Estimated by a model fitted to DFT

cubic TmAu(100) on tetragonal Ba2PbO4(110)
functional: estimated r2SCAN+rVV10
remark: this method failed a lab check: work of separation
interfacial work of separation: 3.25 J/m^2

I4/mmm In(001) on P42/mnm GeO2(100)
functional: estimated r2SCAN+rVV10
remark: this method failed a lab check: work of separation
interfacial work of separation: 0.44 J/m^2

Fd-3m Co3O4(100) on Pa-3 RuS2(100)
functional: estimated r2SCAN+rVV10
interfacial work of separation: 2.06 J/m^2

cubic LaH2(111) on monoclinic LaNbO4(22-1)
functional: estimated r2SCAN+rVV10
remark: this method failed a lab check: work of separation
interfacial work of separation: 1.54 J/m^2

R32 Ni3S2(10-11) on Fd-3m Si(100)
functional: estimated r2SCAN+rVV10
remark: this method failed a lab check: work of separation
interfacial work of separation: 2.31 J/m^2

Cmc21 BaMgF4(010) on Pm-3m KZnF3(100)
functional: estimated r2SCAN+rVV10
interfacial work of separation: 0.88 J/m^2

Cmcm BaPd(010) on R-3m NaHoS2(10-14)
functional: estimated r2SCAN+rVV10
remark: this method failed a lab check: work of separation
interfacial work of separation: 0.8 J/m^2

cubic HfC(100) on orthorhombic K2PtS2(001)
functional: estimated r2SCAN+rVV10
remark: this method failed a lab check: work of separation
interfacial work of separation: 0.36 J/m^2

interface between Ca(001) and C-ended WC(0001)
functional: estimated r2SCAN+rVV10
remark: this method has passed no lab check, and failed one on pairs that react
interfacial work of separation: 3.63 J/m^2

In(101) on PtSi(210) (MnP structure)
functional: estimated r2SCAN+rVV10
remark: this method has passed no lab check, and failed one on pairs that react
interfacial work of separation: 1.6 J/m^2

hexagonal Mo2GaC(0001) on tetragonal V5Si3(101)
functional: estimated r2SCAN+rVV10
interfacial work of separation: 5.07 J/m^2

cubic Ba3SnO(100) on tetragonal CuGaS2(110)
functional: estimated r2SCAN+rVV10
remark: this method failed a lab check: work of separation
interfacial work of separation: 1.56 J/m^2

P4/mmm TaRu(101) on R-3m La2GeI2(0001)
functional: estimated r2SCAN+rVV10
remark: this method failed a lab check: work of separation
interfacial work of separation: 0.45 J/m^2

cubic KMgH3(100) on cubic Si(110)
functional: estimated r2SCAN+rVV10
interfacial work of separation: 1.09 J/m^2

cubic Ag(111) on trigonal GeO2(10-10)
functional: estimated r2SCAN+rVV10
remark: this method failed a lab check: work of separation
interfacial work of separation: 1.93 J/m^2

cubic Mo3Ga(110) on cubic Ag(110)
functional: estimated r2SCAN+rVV10
interfacial work of separation: 3.33 J/m^2